{"formula": "Au(100)/Ba2TiSi2O8(100) stack", "xc": "ML-r²SCAN+rVV10 with HSE06 band edges", "remark": "this method failed a lab check", "electron barrier [eV]": 1.99}
{"formula": "Fm-3m TiN(100) on Fm-3m Xe(111)", "xc": "ML-r²SCAN+rVV10 with HSE06 band edges", "remark": "this method failed a lab check", "electron barrier [eV]": 1.48}
{"formula": "Pm-3m HfRu(110) on R-3c Al2O3(0001)", "xc": "ML-r²SCAN+rVV10 with HSE06 band edges", "remark": "this method failed a lab check", "electron barrier [eV]": 3.93}
{"formula": "LuMg(100)/4H SiC(0001)A stack, lattice match 2", "xc": "ML-r²SCAN+rVV10 with HSE06 band edges", "remark": "this method failed a lab check", "electron barrier [eV]": 1.64}
{"formula": "Ti(10-10)/BeO(10-10) stack", "xc": "ML-r²SCAN+rVV10 with HSE06 band edges", "remark": "this method failed a lab check", "electron barrier [eV]": 4.47}
{"formula": "CuAl2(110)/MgTiO3(0001) stack", "xc": "ML-r²SCAN+rVV10 with HSE06 band edges", "remark": "this method failed a lab check", "electron barrier [eV]": 0.68}
{"formula": "LaNi2(100)/In2O3(100) stack", "xc": "ML-r²SCAN+rVV10 with HSE06 band edges", "remark": "this method failed a lab check", "electron barrier [eV]": -0.64}
{"formula": "In(110)/SrNb6O16(010) stack", "xc": "ML-r²SCAN+rVV10 with HSE06 band edges", "remark": "this method failed a lab check", "electron barrier [eV]": 0.14}
{"formula": "NbAs(101)/La2O2Se(0001) stack", "xc": "ML-r²SCAN+rVV10 with HSE06 band edges", "remark": "this method failed a lab check", "electron barrier [eV]": 1.09}
{"formula": "YPt3(110)/CaHI(001) stack", "xc": "ML-r²SCAN+rVV10 with HSE06 band edges", "remark": "this method failed a lab check", "electron barrier [eV]": 1.23}
{"formula": "BaMoO3(100)/SiC(110) [F-43m] stack", "xc": "ML-r²SCAN+rVV10 with HSE06 band edges", "remark": "this method failed a lab check", "electron barrier [eV]": 0.96}
{"formula": "Pd16S7(110)/Ca2Si(011) stack", "xc": "ML-r²SCAN+rVV10 with HSE06 band edges", "remark": "this method failed a lab check", "electron barrier [eV]": 0.61}
{"formula": "Im-3m Ta(110) on R-3m Bi2Te3(0001)", "xc": "ML-r²SCAN+rVV10 with HSE06 band edges", "remark": "this method failed a lab check", "electron barrier [eV]": -0.62}
{"formula": "Sn(101)/LaFeO3(110) stack", "xc": "ML-r²SCAN+rVV10 with HSE06 band edges", "remark": "this method failed a lab check", "electron barrier [eV]": 1.12}
{"formula": "TiSi(110)/monoclinic BiVO4(110) stack", "xc": "ML-r²SCAN+rVV10 with HSE06 band edges", "remark": "this method failed a lab check", "electron barrier [eV]": 0.35}
{"formula": "Ru(0001)/SiC2N4(110) stack", "xc": "ML-r²SCAN+rVV10 with HSE06 band edges", "remark": "this method failed a lab check", "electron barrier [eV]": 2.97}